crystal, space group, case, theory, formation energy [eV]
ScRuSn₄, I4/mcm, "neutral Ru vacancy, ruthenium-rich environment", ML-DFT-r2SCAN, 2.0
CaNiPt₂, R3̄m, "neutral Ni vacancy, nickel-rich environment", ML-DFT-PBEsol, 0.8
double perovskite Sr₂CrNbO₆, -, "neutral O vacancy, oxygen-rich environment", ML-r²SCAN+U, 6.0
Zr₄NiP, I422, "neutral Zr vacancy, zirconium-rich environment", ML-r²SCAN+rVV10, 2.9
W3S4, P-1, "neutral S vacancy, S-rich", ML-DFT-r2SCAN, 3.2
Ga₂Pt₃Si, Pmm2, "neutral Ga vacancy, gallium-rich environment", ML-DFT-r2SCAN, 1.3
In₂AlVO₆, R3, "neutral O vacancy, oxygen-rich environment", ML-DFT-r2SCAN, 4.6
yttrium arsenide, Fm3̄m, "neutral As vacancy, arsenic-rich environment", ML-DFT-r2SCAN, 3.7
Mn4Co4Cu4SnSb3, P4mm, "neutral Co vacancy, Co-rich", ML-DFT-r2SCAN, 0.0
CuV₂O₄, Fd3̄m, "neutral Cu vacancy, copper-rich environment", ML-DFT-r2SCAN, 0.1
Ag₁₁V₁₂O₃₆, C2, "neutral vanadium vacancy, vanadium-rich environment", ML-DFT-r2SCAN, 9.7
GaInO₃, Pna2₁, "neutral In vacancy, indium-rich environment", ML-DFT-r2SCAN, 8.5